BaGeF6 (barium fluorogermanate) (R-3m); ML-r²SCAN+rVV10; formation energy: -3.42 eV per atom
BiCd2InO6 (R3); ML-r²SCAN+D4; shear modulus: 50 GPa
Ca3Gd2MoO9 (P-3m1); ML-r²SCAN (remark: without LO-TO splitting); highest zone-center phonon frequency: 804 cm⁻¹
Imm2 Cu2SnTe3(010) on F-43m AlSb(100), fit 2; ML-r²SCAN+rVV10 with HSE06 band edges (remark: this method failed a lab check); electron barrier: 1.12 eV